Task: estimate the ML-r2SCAN result for amorphous P6Sn86Te8 (remark: a learned potential made the glass).
Answer: static dielectric constant ε_0 28

Task: estimate the ML-r2SCAN with HSE06's shift result for a-Si₀.₈₆P₀.₁₁Al₀.₀₃O₂.₀₄ (remark: a learned potential made the glass; this method failed a lab check).
Answer: predicted Tauc gap 7.9 eV

Task: estimate the ML-r2SCAN+rVV10 with HSE06 band edges result for I41/amd LuPO4(100) on I4/mmm Ca4P2O(001).
Answer: valence band discontinuity ΔE_v (positive if higher in LuPO₄) -4.3 eV

Task: estimate the ML-r2SCAN+rVV10 with HSE06 band edges result for Ir(111)/YPO₄(100).
Answer: n-SBH 4.2 eV

Task: estimate the ML-HSE06 result for CaMg3Be3CdO8 (P1).
Answer: predicted energy band gap 4.7 eV

Q: What does ML-r2SCAN give for hexagonal indium silver oxide InAgO₂ (No. 194)?
A: The optical dielectric constant calculated with r2SCAN is 5.1.

Q: What does ML-r2SCAN+rVV10 give for trigonal BiAlTeO₆ (No. 163)?
A: The predicted energy band gap is 3.0 eV.

Task: estimate the ML-r2SCAN+rVV10 result for amorphous Co59Ti25Si16 oxynitride with 14% N (remark: a learned potential made the glass).
Answer: mass per unit volume 4.5 g/cm^3

Task: estimate the ML-r2SCAN result for amorphous silicon yttrium oxynitride (Y/(Si+Y) = 0.08, N/(N+O) = 0.05) (remark: a learned potential made the glass).
Answer: formation energy per atom (ΔE_f) -2.9 eV atom⁻¹

Q: What does ML-r2SCAN+rVV10 give for amorphous Si70Zn15Al15 oxide (remark: a learned potential made the glass)?
A: The Young modulus is 69 GPa.

Q: What does ML-r2SCAN give for AgPaNbO5 (P4322)?
A: The effective mass of a hole (m*_h) is 12 mₑ.

Q: What does ML-r2SCAN with HSE06 band edges give for the HfAl₃–4H-SiC(0001̄) interface (remark: this method failed a lab check)?
A: The n-SBH is 2.3 eV.